Learned estimates of DFT results for materials that may not exist (not calculations)

Q: What does ML-r2SCAN+U and HSE06 give for Ag₂InFeO₄ (P2/m)?
A: The static permittivity is 10.9.

Q: What does ML-r2SCAN+rVV10 give for KLiAc₄Te₃Se₄ (P1̄)?
A: The mean electron mass is 0.64 m_e.

Task: estimate the ML-r2SCAN+rVV10 result for the (10-14) surface of Pt33Te31 (R3m).
Answer: surface energy 0.70 J/m2

Q: What does ML-r2SCAN on a learned potential's paths give for V(O) migration in BaGa₂O₄ (P2₁/m) (ion charge: -2, path: the easiest)?
A: The migration barrier is 0.69 eV.

Task: estimate the ML-r2SCANh result for Li₃Mg₆Zr₃PO₁₆ (P1̄).
Answer: electronic permittivity 3.31

Task: estimate the ML-r2SCAN+rVV10 result for Cs₂MgPuF₆ (Fm3̄m).
Answer: mean electron mass 3.7 m_e

Q: What does ML-r2SCAN give for (Dy,V)O_x-inserted amorphous SiO₂/HfO₂ (inserted cations: 50% Dy, 50% V) (remark: a learned potential made the glass; this method failed a lab check; the HfO2 is largely crystalline)?
A: The threshold shift is -0.222 V.

Task: estimate the ML-r2SCAN with HSE06 band edges result for the N-terminated diamond(111)/Ta₂Si interface (remark: this method failed a lab check).
Answer: electron barrier 1.21 eV

Task: estimate the ML-r2SCAN+rVV10 result for a TlErS₂(0001)/Bi₄Si₃O₁₂(100) junction (remark: this method failed a lab check).
Answer: work of separation 0.41 J/m²

Task: estimate the ML-r2SCAN result for Y₃Si₄B₈MoW₂ (P6̄2m).
Answer: estimated band gap 0.00 eV

Q: What does ML-HSE06 give for the O vacancy (VO) in NaFeMoO₅ (C2/c) (remark: further charges may be stable)?
A: The transition level above valence band (+1/0) is 3.23 eV.

Q: What does ML-r2SCAN with HSE06's shift give for non-crystalline Zr₀.₅Al₀.₃₆Hf₀.₁₄Ox (remark: a learned potential made the glass; this method failed a lab check)?
A: The estimated Tauc gap is 5.32 eV.

Q: What does ML-r2SCAN with HSE06 band edges give for H in an interstitial position (Hᵢ) in IrSbS (Pbca) (in the growth that favours it most) (remark: further charges may be stable)?
A: The formation energy with Fermi level in mid gap is 1.62 eV.

Task: estimate the ML-r2SCAN result for the (110) surface of MgSnGeO5 (C2/c) (from the bulk band edges).
Answer: ionization energy 8.18 eV

Task: estimate the ML-r2SCAN with HSE06 band edges result for Sb-site Ge (GeSb) in valentinite (Sb₂O₃) (in the growth that favours it most) (remark: further charges may be stable).
Answer: formation energy with Fermi level in mid gap 0.99 eV

Task: estimate the ML-r2SCAN+U result for MnMg₂Sb₂(PO₄)₆ (C2/m).
Answer: energy of formation -2.37 eV/atom

Q: What does ML-r2SCAN+rVV10 with HSE06 band edges give for a film of NbSb₂(101̄) on B₄C(010) (remark: this method failed a lab check)?
A: The electron barrier is 2.10 eV.

Q: What does ML-r2SCAN+rVV10 give for a (100)-oriented surface of Al₂SiS₅ (C222₁)?
A: The ionization energy is 6.54 eV.

Q: What does ML-r2SCAN give for a (010)-oriented surface of YPdAl₂ (Cmcm)?
A: The work function is 2.93 eV.

Task: estimate the ML-r2SCAN result for RbZn₂(BO₃)Br₂ (R32) (at 300 K).
Answer: isotopically pure lattice thermal conductivity 0.88 W/(m K)

Task: estimate the ML-r2SCAN+rVV10 result for non-crystalline S₀.₄₉As₀.₂₂Sb₀.₁₇Te₀.₁₂ (remark: a learned potential made the glass).
Answer: density 4.01 g/cm³

Task: estimate the ML-r2SCAN with HSE06's shift result for amorphous As53In47 (remark: a learned potential made the glass; this method failed a lab check).
Answer: estimated Tauc gap 0.66 eV

Q: What does ML-r2SCAN give for In₆CoSi₆Rh₂ (P3̄)?
A: The phonon-limited resistivity at 300 K is 45.4 μΩ cm.

Task: estimate the ML-HSE06 result for La₂Pd₂S₅ (C2/m).
Answer: estimated band gap 1.01 eV